Approximate values from a learned model for known or invented materials.

| compound | symmetry | case | theory | remark | result |
|---|---|---|---|---|---|
| Bi2TeS2 | R3m | Pb on Bi's site, in the growth that favours it most | ML-r2SCAN+rVV10 with HSE06 band edges | further charges may be stable | formation energy with the Fermi level at midgap 0.30 eV |
| cubic NdSe(100)/α-GaGeTe(0001) interface | - | - | ML-r2SCAN+rVV10 with HSE06 band edges | this method failed a lab check; 4f levels left out | electron Schottky barrier 0.13 eV |
| ScC6O4Cl2·3H2O | C2/c | - | ML-DFT-HSE06 | - | predicted band gap 3.10 eV |
| amorphous 49MgO·27SiO2·24SrO | - | - | ML-r2SCAN+rVV10 | a learned potential made the glass | formation energy -3.08 eV/atom |
| cobalt pyroarsenate | C2/m | at 300 K | ML-r2SCAN+U | - | isotopically pure lattice thermal conductivity 2.86 W/m-K |
| Sc4Nb12V3Sn8Mo | R-3m | - | ML-DFT-r2SCAN | - | predicted band gap 0.00 eV |
| Pnnm Pd2B(101) on I-42m NiSi3P4(102) | - | - | ML-r2SCAN+rVV10 | this method failed a lab check | W_sep 2.10 J m-2 |
| lutetium tantalate | I41/a | Sc at the Ta position, in the growth that favours it most | ML-r2SCAN with HSE06 band edges | further charges may be stable | formation energy with the Fermi level at midgap -0.48 eV |